Learned estimates of DFT results for known or invented materials:

When substitutional Sn on the In site in tetragonal InVO₄ (I4₁/amd) is calculated with ML-r2SCAN with HSE06 band edges (remark: further charges may be stable), the transition level above valence band (+1/0) is 3.59 eV.
We ran ML-r2SCAN+rVV10 with HSE06 band edges on W on Ta's site in Ag3TaS4 (P-43m) (remark: further charges may be stable) and found that its transition level above valence band (+1/0) is 1.23 eV.
When substitutional Co on the Mg site in hexagonal MgMoN₂ (P6₃/mmc) is calculated with ML-r2SCAN with HSE06 band edges (remark: further charges may be stable), the transition level above valence band (+1/0) is 0.01 eV.
When substitutional Cl on the O site in monoclinic La₂ZnSnO₆ (P2₁/c) is calculated with ML-r2SCAN with HSE06 band edges (remark: further charges may be stable), the transition level above valence band (+1/0) is 4.37 eV.
When substitutional Al on the Ga site in rhombohedral Zn₃InGaO₆ (R3m) is calculated with ML-r2SCAN with HSE06 band edges (remark: further charges may be stable), the transition level above valence band (+1/0) is 0.34 eV.
We ran ML-HSE06 on Co on Si's site in Mg2SnSiP4 (I-4) (remark: further charges may be stable) and found that its transition level above valence band (+1/0) is 0.31 eV.
When substitutional Al on the Ca site in monoclinic ordered CaCdTe₀.₅Se₁.₅ (C2) is calculated with ML-HSE06 (remark: further charges may be stable), the transition level above valence band (+1/0) is 2.47 eV.
We ran ML-HSE06 on substitutional Sb on the Ge site in tetragonal ordered Mg₀.₅Cd₀.₅GeAs₂ (I-4) (remark: further charges may be stable) and found that its transition level above valence band (+1/0) is 1.09 eV.
We ran ML-HSE06 on substitutional F on the O site in tetragonal Cd₃SiO₅ (P4/nmm) (remark: further charges may be stable) and found that its transition level above valence band (+1/0) is 2.53 eV.
When substitutional vanadium on the Si site in okayamalite (Ca₂SiB₂O₇) is calculated with ML-HSE06 (remark: further charges may be stable), the transition level above valence band (+1/0) is 2.61 eV.
We ran ML-r2SCAN with HSE06 band edges on the O self-interstitial in monoclinic ordered BaSi₃.₅Ge₃.₅HgO₁₆ (P2₁/m) (remark: further charges may be stable) and found that its transition level above valence band (+1/0) is 1.30 eV.
When substitutional Co on the Y site in monoclinic Y₂Th₄SnSe₁₂ (C2/m) is calculated with ML-HSE06 (remark: further charges may be stable), the transition level above valence band (+1/0) is 0.01 eV.
When a H vacancy in beta-AlH₃ is calculated with ML-r2SCAN with HSE06 band edges (remark: further charges may be stable), the transition level above valence band (+1/0) is 2.97 eV.
We ran ML-HSE06 on interstitial Zn in BeZnTe2 (Pmn21) (remark: further charges may be stable) and found that its transition level above valence band (+1/0) is 1.14 eV.
We ran ML-HSE06 on substitutional Al on the Zn site in cubic ordered Mg₀.₁₂₅Zn₀.₈₇₅Se (F-43m) (remark: further charges may be stable) and found that its transition level above valence band (+1/0) is 2.50 eV.
We ran ML-DD-RSH-CAM on O vacancy in Sr2(Se2O5)(SeO3) (P-1) (remark: further charges may be stable) and found that its transition level above valence band (+1/0) is 3.31 eV.
We ran ML-HSE06 on Li on Zn's site in SrZn2(AsO4)2 (P21/c) (remark: further charges may be stable) and found that its transition level above valence band (+1/0) is 0.59 eV.
When C on N's site in Sr2AlN2F (Pnma) is calculated with ML-HSE06 (remark: further charges may be stable), the transition level above valence band (+1/0) is 0.61 eV.
We ran ML-r2SCAN+rVV10 with HSE06 band edges on the P self-interstitial in hexagonal BP (P6₃mc) (remark: further charges may be stable) and found that its transition level above valence band (+1/0) is 0.59 eV.
We ran ML-r2SCAN with HSE06 band edges on substitutional Nb on the Cd site in cubic Cd₃BeS₄ (P-43m) (remark: further charges may be stable) and found that its transition level above valence band (+1/0) is 2.12 eV.
We ran ML-r2SCAN with HSE06 band edges on substitutional Zr on the Tb site in hexagonal Tb₃CuSiSe₇ (P6₃) (remark: further charges may be stable; 4f levels left out) and found that its transition level above valence band (+1/0) is 1.65 eV.
When antisite Ba on the Al sublattice in orthorhombic Ba₃Al₂N₄ (Pnna) is calculated with ML-DD-RSH-CAM (remark: further charges may be stable), the transition level above valence band (+1/0) is 0.96 eV.
When substitutional Fe on the Li site in tetragonal Li₂Se (I4₁md) is calculated with ML-r2SCAN+rVV10 with HSE06 band edges (remark: further charges may be stable), the transition level above valence band (+1/0) is 2.19 eV.
We ran ML-HSE06 on substitutional I on the Se site in orthorhombic GeAsSe (Pnna) (remark: further charges may be stable) and found that its transition level above valence band (+1/0) is 1.63 eV.